A fitted model's guesses for materials that may not exist (not calculations).

formula  symmetry  method  result
Sr4La4Sb4TeSe3  C222  ML-r²SCAN+rVV10 and r²SCAN  hole polaron binding 22.9 meV
Fe3Lu2Si3O12  P-1  ML-r²SCAN+U and HSE06  strongest infrared line 929 cm-1